Learned estimates of DFT results.

Within ML-r2SCAN+rVV10, InSbS (Pm) is found to have a vibrational free energy F_vib at T = 298 K of -40 meV per atom. Ba₃Cr₂MoO₉ (P6₃/mmc) was studied in ML-r2SCAN+U, where its vibrational free energy F_vib at T = 298 K equals 32 meV per atom.